ML-r2SCAN predicts that Gd₈B₂HAu₇O₂₆ (space group Pbcm, No. 57) has a minimum lattice thermal conductivity of 0.95 W/(m K).
ML-r2SCAN+rVV10 with HSE06 band edges gives a Br_{S} center in BaTeS₃ (space group Pnma, No. 62) (growth conditions giving the lowest defect formation energy) (remark: further charges may be stable) a formation energy with Fermi level at valence band top (charge +1) of -0.15 eV.
ML-r2SCAN with HSE06 band edges predicts that WIr on Si(110), with segregated Ge (remark: this method failed a lab check) has a hole barrier of 0.54 eV.
ML-HSE06 gives KVO₃ (space group Fd3̄m, No. 227) an estimated least direct gap with spin-orbit coupling of 4.42 eV.